Formula & Symmetry & Case & Theory & Remark & Result \\
\hline
InCdMgCuSe$_4$ & I$\bar{4}$, tetragonal & - & ML-r²SCAN+rVV10 & - & average electron effective mass 0.115 m_0 \\
Y3Pd12Sn & P4/mmm & - & ML-DFT (r2SCAN) & - & incompressibility 143 GPa \\
Ca3GeSe2S2 & R-3m & - & ML-r²SCAN+rVV10 and PBEsol+U & - & static k value 44.1 \\
amorphous As60Ag6Se34 & - & - & ML-r²SCAN with HSE06's shift & a learned potential made the glass; this method failed a lab check & predicted E$_g$ (Tauc) 0.88 eV \\
silver dysprosium iridium oxide Ag$_2$DyIrO$_6$ & P2$_1$/c, monoclinic & (10$\bar{1}$) surface & ML-DFT (r2SCAN) & - & work function Φ 5.75 eV \\
ScF3 & P-62c & - & ML-DFT (r2SCAN) & - & average electron effective mass 7.6 m_0 \\
In$_6$As$_2$PTe$_3$ & C2/m, monoclinic & - & ML-r²SCAN+rVV10 & - & Drude plasma frequency 4.64 eV \\
ScPd2Au6 & C2/m & - & ML-DFT (r2SCAN) & - & incompressibility 152 GPa \\
CePd2GaSi(0001) slab & #164 & - & ML-BEEF-vdW, on RPBE's structures & - & BEEF-vdW-computed energy of adsorption for CO -1.19 eV \\
CuAu4Zn7 & P-1 & - & ML-DFT (r2SCAN) & - & G-modulus 28.2 GPa \\
cadmium calcium plutonium oxide Cd$_2$CaPuO$_6$ & P2$_1$/c, monoclinic & - & ML-DFT (r2SCAN) & - & effective mass of holes 6.1 m_0 \\
a-AlSiYTaON (19.4 at.% Al, 12.4 at.% Si, 3.9 at.% Y, 3.1 at.% Ta, 49 at.% O and 12.3 at.% N) & - & - & ML-DFT (r2SCAN) & a learned potential made the glass & formation energy -2.68 eV atom⁻¹ \\
a-AlSiZrON (25 at.% Al, 14.4 at.% Si, 3 at.% Zr, 28.8 at.% O and 28.8 at.% N) & - & - & ML-r²SCAN+rVV10 & a learned potential made the glass & modulus of elasticity in tension 183 GPa \\
Ni$_5$Rh$_2$Cu intermetallic & I4/mmm, tetragonal & - & ML-DFT (r2SCAN) & - & formation enthalpy 0.04 eV atom⁻¹ \\
a-SiO$_2$/a-HfO$_2$ interface with Ga–Ce oxide interlayer (cation ratio 75:25) & - & - & ML-DFT (r2SCAN) & a learned potential made the glass; this method failed a lab check; the HfO2 is largely crystalline & V$_{th}$ shift -0.109 V \\
ordered UOCl$_{0.5}$Br$_{0.5}$ & P4mm, tetragonal & - & ML-r²SCAN+rVV10 & - & predicted band gap 0.35 eV \\
a-Te-Ge-Si (20 at.% Ge and 5 at.% Si, balance Te) & - & - & ML-r²SCAN+D3 & a learned potential made the glass & predicted band gap excluding tail states 0.98 eV \\
NiGd2GeO6 & R3 & - & ML-r²SCAN+U & without LO-TO splitting & ω$_{max}$(Γ) 682 cm⁻¹ \\
magnesium platinum nitride MgPtN$_2$ & I$\bar{4}$2d, tetragonal & interstitial hydrogen atom & ML-DD-RSH-CAM & further charges may be stable & trap level E$_t$ − E$_v$ (+/0) 1.61 eV \\
PtHg$_6$Sn$_4$Rb$_2$Cs$_4$ & I2$_1$3, cubic & - & ML-DFT (r2SCAN) & - & r2SCAN-calculated ε$_{inf}$ 10.9 \\
amorphous zinc germanium silicon oxide (Ge/(Zn+Ge+Si) = 0.22, Si/(Zn+Ge+Si) = 0.17) & - & - & ML-r²SCAN+rVV10 & a learned potential made the glass & formation energy -1.92 eV atom⁻¹ \\
NaBSe$_2$O$_8$ & C2/m, monoclinic & - & ML-r²SCAN+rVV10 & - & incompressibility 34.3 GPa \\
manganese iron boride MnFe$_2$B$_4$ & Immm, orthorhombic & (011) surface & ML-DFT (r2SCAN) & - & work function Φ 4.52 eV \\
Nd$_3$N$_2$Cl & P6$_3$/mmc, hexagonal & - & ML-r²SCAN, from the Fermi surface & - & average plasma frequency 3.22 eV \\